Predictions of a model fitted to DFT for materials that may not exist.

Calculations on non-crystalline Ge₃₈S₃₂Sb₃₀ with ML-r2SCAN+rVV10 (remark: a learned potential made the glass) yield a density of 4.67 g/cm^3.